Estimates for ideal, clean interfaces

Within estimated r2SCAN+rVV10, SiO2(001) (P41212)/InF3(10-14) is found to have a work of separation of 2.36 J/m2.
Within estimated r2SCAN+rVV10, the interface between NiAl(110) and wolframite-type MgWO4(−111) (remark: this method failed a lab check: a work of adhesion's change between two substrates) is found to have a work of separation of 0.93 J/m2.
Ti5Si4(100)/Bi(0001) was studied in estimated r2SCAN+rVV10, where its work of separation equals 1.42 J/m2.
Within estimated r2SCAN+rVV10, YB4(100)/Pd(111) is found to have a work of separation of 3.58 J/m2.
Fm-3m Ir2P(100) on I4/mmm In(001) was studied in estimated r2SCAN+rVV10, where its work of separation equals 3.49 J/m2.
Within estimated r2SCAN+rVV10, Pnma LaYO3(100) on P4/nmm AgLaOS(102) is found to have a work of separation of 1.08 J/m2.
B13C2(0001)/Pd(100) was studied in estimated r2SCAN+rVV10, where its work of separation equals 4.45 J/m2.
Within estimated r2SCAN+rVV10, InN(10-10)/Li2PdO2(011) is found to have a work of separation of 0.98 J/m2.
Within estimated r2SCAN+rVV10, R-3m Pt2Te3(0001) on I4/mmm Ba2ZnN2(101) (remark: this method failed a lab check: work of separation) is found to have a work of separation of 0.5 J/m2.
Within estimated r2SCAN+rVV10, TiSi(210)/RbHoS2(0001) (remark: this method failed a lab check: work of separation) is found to have a work of separation of 0.28 J/m2.
Within estimated r2SCAN+rVV10, ScRh3(111)/BaO(100) (remark: this method failed a lab check: work of separation) is found to have a work of separation of 1.21 J/m2.
Within estimated r2SCAN+rVV10, ZnTe(110)/Mg2Ge(110) is found to have a work of separation of 1.28 J/m2.
Within estimated r2SCAN+rVV10, DyH2(111)/ZnO(0001)B (remark: this method failed a lab check: work of separation) is found to have a work of separation of 2.59 J/m2.
Within estimated r2SCAN+rVV10, Ti2C(110)/PtAs2(100) (remark: this method failed a lab check: work of separation) is found to have a work of separation of 3.93 J/m2.
P21/m MoTe2(001) on Fddd InOF(101) was studied in estimated r2SCAN+rVV10 (remark: this method failed a lab check: work of separation), where its work of separation equals 0.33 J/m2.
Within estimated r2SCAN+rVV10, Hf3Al3C5(0001)/YB2(10-11) is found to have a work of separation of 2.39 J/m2.
I4/mmm In(101) on F-43m InP(110) was studied in estimated r2SCAN+rVV10 (remark: this method failed a lab check: work of separation), where its work of separation equals 0.82 J/m2.
the interface between Li(110) and caesium chloride-type RuSi(110) was studied in estimated r2SCAN+rVV10 (remark: this method has passed no lab check, and failed one on pairs that react), where its work of separation equals 2.11 J/m2.
Bi2Al4O9(010)/LiNbO2(0001) was studied in estimated r2SCAN+rVV10, where its work of separation equals 0.75 J/m2.
V2C(110)/hexagonal CdSe(11-20) was studied in estimated r2SCAN+rVV10 (remark: this method failed a lab check: work of separation), where its work of separation equals 2.47 J/m2.
Within estimated r2SCAN+rVV10, CuMnAs(100)/Zr5Si3(10-11) is found to have a work of separation of 2.7 J/m2.
Within estimated r2SCAN+rVV10, cubic ZrO2(111)/RbHoO2(0001) is found to have a work of separation of 0.27 J/m2.
Within estimated r2SCAN+rVV10, NiAl(110)/YbSi2(10-11) is found to have a work of separation of 2.01 J/m2.
Within estimated r2SCAN+rVV10, Mo3Si(100)/OsSi(100) (remark: this method failed a lab check: work of separation) is found to have a work of separation of 5.45 J/m2.
Within estimated r2SCAN+rVV10, Cmcm NbB(010) on Pmc21 ScAlN2(010) [wurtzite (10-10)] (remark: this method failed a lab check: work of separation) is found to have a work of separation of 2.61 J/m2.
Pm-3m NbIr3(111) on Pnnm FeP2(010) was studied in estimated r2SCAN+rVV10 (remark: this method failed a lab check: work of separation), where its work of separation equals 4.25 J/m2.
Within estimated r2SCAN+rVV10, I-42m Cu2ZnGeSe4(001) on Pm-3m LaAlO3(110) is found to have a work of separation of 0.72 J/m2.
BaHCl(001)/KH(110) was studied in estimated r2SCAN+rVV10, where its work of separation equals 0.24 J/m2.
Cr(100)/NbP(101) was studied in estimated r2SCAN+rVV10, where its work of separation equals 3.71 J/m2.
Within estimated r2SCAN+rVV10, Ru(10-10)/YF3(010) (remark: this method failed a lab check: work of separation) is found to have a work of separation of 0.62 J/m2.
Within estimated r2SCAN+rVV10, PaIr3(100)/La2O2S(01-11) (remark: this method failed a lab check: work of separation) is found to have a work of separation of 1.88 J/m2.
Within estimated r2SCAN+rVV10, ZrOS(100)/RbAu(100) is found to have a work of separation of 1.44 J/m2.